Surrogate-model predictions

ML-estimated r²SCAN+rVV10 run on orthorhombic V2B3(111) on top of hexagonal Sr(0001) finished: interface separation energy = 2.1 J/m^2
ML-estimated r²SCAN+rVV10 run on tetragonal Ta4N5(100) on top of MoSi2-type TaNi2(001) finished: interface separation energy = 3.38 J/m^2
ML-estimated r²SCAN+rVV10 run on L12 CuAu3(100) on top of hexagonal Tc(0001) finished: interface separation energy = 3.82 J/m^2
ML-estimated r²SCAN+rVV10 run on cubic LaMg2(111) on top of fcc Rh(111) finished: interface separation energy = 3.94 J/m^2
ML-estimated r²SCAN+rVV10 run on cubic LaPd3(110) on top of orthorhombic Ag2SO4(011) (remark: this method failed a lab check: work of separation) finished: interface separation energy = 2.77 J/m^2
ML-estimated r²SCAN+rVV10 run on fcc Pt(110) on top of hexagonal ZnS(10-10) (remark: this method failed a lab check: work of separation) finished: interface separation energy = 1.81 J/m^2
ML-estimated r²SCAN+rVV10 run on F-43m InSb(100) on Fm-3m KCl(100) finished: interface separation energy = 0.3 J/m^2
ML-estimated r²SCAN+rVV10 run on Re(0001) on a Li2CO3(001) substrate (remark: this method failed a lab check: a work of adhesion's change between two substrates) finished: work of interfacial separation per unit area = 0.42 J/m^2